Rough figures, taken from calculations and perturbed at random

monoclinic HfO2 (P21/c), F substituting for O next to Si replacing a Hf atom / approximate HSE06 / binding energy when E_F lies at the host's own trapped hole's level: -0.5 eV